{"formula": "RhCu2V", "sg": "P4/m, #83", "xc": "ML-r²SCAN", "energy of formation [eV/atom]": -0.13}
{"formula": "V2Te2MoN3", "sg": "Pca2_1, #29", "xc": "ML-r2SCAN+rVV10", "energy of formation [eV/atom]": -0.73}
{"formula": "Rb6CdF8", "sg": "Fm-3m", "xc": "ML-r²SCAN", "energy of formation [eV/atom]": -2.80}
{"formula": "Al2TiSi", "sg": "Cm, #8", "xc": "ML-r²SCAN", "energy of formation [eV/atom]": -0.38}